Estimates, from a fitted model

For each compound: ML-estimated formation enthalpy [eV per atom]; ML-estimated volume per atom [Å³]
SiAu12C10 0.55 16.16
NaSmF4 -3.99 13.31
SeF₆ (selenium hexafluoride) -1.62 14.77
Se₃Y -1.37 24.4
TiH₂O -1.31 7.44
ZnP -0.30 17.48
CsFe(SiO₃)₂ -2.66 15.24
HoCuH4 -0.40 8.99
SrSn3 -0.49 28.2
CuVO2 -1.87 10.87
Al₂Mo -0.29 14.99
Li₁₆.₄₂Si₂.₄Ge₁.₆ -0.27 16.08
Cs₂In₀.₁Sn₀.₉₇I₅.₉ (Fm3̄m, #225) -1.06 44.3
Mo₁.₂₆Pt₀.₇₄ -0.25 15.27
KBa₃Y₆HO₁₃ -3.41 15.38
TbFeBi₂O₆ -2.02 14.09